compound, functional, remark, result
"BaZr0.75Ti0.25O3/KTaO3 heterojunction, strained to KTaO3 (001)", an ML model of a dielectric-dependent hybrid + SOC, this method failed a lab check, barrier height for holes going from BaZr0.75Ti0.25O3 to KTaO3 -0.02 eV
"PbTiO3/KNbO3 heterojunction, strained to Sr0.5Pb0.5Hf0.5Sn0.5O3 (001)", an ML model of a dielectric-dependent hybrid + SOC, this method failed a lab check, barrier height for holes going from PbTiO3 to KNbO3 0.75 eV